Estimated by a model fitted to DFT

alpha-quartz SiO₂, defect pair of B incorporated on the Si sublattice and interstitial Cu / ML-HSE06 / binding energy (energy released on pairing) for B(Si)⁻¹ + Cuᵢ⁻¹ → (B(Si)–Cuᵢ)⁻² -0.35 eV